Rough figures, taken from calculations and perturbed at random.

If approximate hybrid DFT (HSE06) is used for the H–Mg complex (H$_{\mathrm{i}}$–Mg$_{\mathrm{Al}}$) in sapphire (Al$_{2}$O$_{3}$), the resulting binding energy (neutral defects, > 0 is attractive) is about 5.56 eV.
System: the Si–Se complex (Si$_{\mathrm{i}}$–Se$_{\mathrm{Si}}$) in diamond cubic Si (remark: Se_Si–Si_i(0) has rearranged away from the named sites); functional: approximate hybrid DFT (HSE06); binding energy (neutral defects, > 0 is attractive): about 3.1 eV.
Property: binding energy (neutral defects, > 0 is attractive); system: the Sn–N complex (SnHf–NO) in monoclinic HfO$_{2}$; approximate hybrid DFT (HSE06) value: 0.06 eV.
The value we adopt for the approximate hybrid DFT (HSE06) binding energy (neutral defects, > 0 is attractive) of C on Ge's site next to Si on Ge's site in diamond-cubic Ge (Fd-3m) is about 0.5 eV.
Method: approximate hybrid DFT (HSE06); property: binding energy (neutral defects, > 0 is attractive); structure: the H–Mg complex (H$_{\mathrm{i}}$–Mg$_{\mathrm{Al}}$) in wurtzite AlN (P6$_{3}$mc); value: 4.46 eV.
Approximate hybrid DFT (HSE06) binding energy (neutral defects, > 0 is attractive) for Al on Zr's site next to Sr on Hf's site in HfZrO4 (Pc, an ordered alloy) (remark: the host may rearrange around Al_Zr–Sr_Hf(0)): about 1.37 eV.
[approximate hybrid DFT (HSE06)] The binding energy (neutral defects, > 0 is attractive) for the Se–Be complex (SeP–BeIn) in zincblende InP is 1.9 eV.
The predicted binding energy (neutral defects, > 0 is attractive) for the Si–Sb complex (SiGe–SbGe) in rutile GeO$_{2}$ (P4$_{2}$/mnm), using approximate hybrid DFT (HSE06), is about -0.08 eV.
For reference, the approximate hybrid DFT (HSE06) binding energy (neutral defects, > 0 is attractive) for the P–In complex (PTe–InCd) in cubic CdTe is 2.1 eV.
The approximate hybrid DFT (HSE06) data give the binding energy (neutral defects, > 0 is attractive) for Hf on Ga's site next to In on Ga's site in β-Ga2O3 (C2/m) as about 0.1 eV.
For the vacancy–Mg complex (VO–MgTi) in rutile TiO$_{2}$ (remark: sensitive to the host's soft mode), the binding energy (neutral defects, > 0 is attractive) expected from approximate hybrid DFT (HSE06) is 5.9 eV.
Estimated binding energy (neutral defects, > 0 is attractive) for the N–F complex (NO–FO) in β-Ga$_{2}$O$_{3}$ (approximate hybrid DFT (HSE06)): about 2.2 eV.
Within the approximate hybrid DFT (HSE06) approximation, the binding energy (neutral defects, > 0 is attractive) for Si on In's site next to Si on In's site in zinc-blende InP (F-43m) takes the value -0.5 eV.
In the approximate hybrid DFT (HSE06) description of the Si–B complex (SiN–BSi) in beta-Si$_{3}$N$_{4}$ (remark: B_Si–Si_N(0) can rearrange into a lower defect; B_Si–Si_N can rearrange into a lower defect), the binding energy (neutral defects, > 0 is attractive) is about 4.30 eV.
